ML estimates for real and hypothetical materials (not first-principles results).

ML-r2SCAN meta-GGA run on NdGdCr8NiRh (P-4) (remark: 4f moments left out) finished: magnetisation μ_0M = 0.212 T
ML-r2SCAN meta-GGA run on Co2MnSb2Ta (P-4m2, No. 115) finished: magnetisation μ_0M = 0.413 T
ML-r2SCAN meta-GGA run on Sc6CoSb2 (P42/mcm) finished: magnetisation μ_0M = 0.128 T
ML-r2SCAN meta-GGA run on CoH6Na3 (Pnma, No. 62) finished: magnetisation μ_0M = 0.008 T